compound & symmetry & case & functional & remark & result \\
\hline
amorphous Si78Au22 oxynitride with 90% N & - & - & ML-r2SCAN with HSE06's shift & a learned potential made the glass; this method failed a lab check & estimated Tauc gap 3.5 eV \\
In2O3 & R-3c & Zr_In & ML-HSE06 & further charges may be stable & (+/0) charge transition level above the VBM 2.7 eV \\
PbZr0.25Ti0.75O3/AgNbO3 on LSAT(001) & - & - & an ML model of a dielectric-dependent hybrid+SOC & this method failed a lab check & band offset VBM(first layer) − VBM(second layer) 0.2 eV \\
ZnS0.125Se0.875/Si0.25Ge0.75 on Ge(001) & - & - & ML-HSE06+SOC & this method failed a lab check & band offset CBM(second layer) − CBM(first layer) 0.0 eV \\